ML estimates (not first-principles results):

| crystal | space group | method | remark | result |
|---|---|---|---|---|
| NbIr contact to β-Ga$_2$O$_3$(-201) | - | ML-DFT (r2SCAN) | - | energy per unit interface area 0.3 J/m^2 |
| β-AlGaO$_3$/β-Ga$_2$O$_3$ grown on β-AlGaO$_3$(001) | - | an ML model of a dielectric-dependent hybrid + spin-orbit coupling | this method failed a lab check | valence band discontinuity ΔE$_v$ (positive if higher in β-AlGaO$_3$) -0.1 eV |
| amorphous Ag15Se47S38 | - | ML-r²SCAN+rVV10 | a learned potential made the glass | Young's modulus 20 GPa |
| Pd$_2$AgAu | No. 123 | ML-DFT (r2SCAN) | - | bulk modulus B 153 GPa |
| non-crystalline S$_{0.54}$As$_{0.24}$Si$_{0.22}$ | - | ML-r²SCAN+D3 | a learned potential made the glass | form. energy -0.4 eV atom⁻¹ |
| Ge/Ga$_{0.5625}$Al$_{0.4375}$As grown on AlAs(110) | - | ML-HSE06 + spin-orbit coupling | this method failed a lab check | conduction band discontinuity ΔE$_c$ (positive if higher in Al$_{0.4375}$Ga$_{0.5625}$As) 0.3 eV |
| Pt$_2$Te$_3$ contact to AlN(000-1) | - | ML-r²SCAN with HSE06 band edges | this method failed a lab check | n-type SBH 3.8 eV |
| amorphous Ga65Sn25Si10 oxide | - | ML-r²SCAN+rVV10 | a learned potential made the glass | density ρ 5.4 g/cm3 |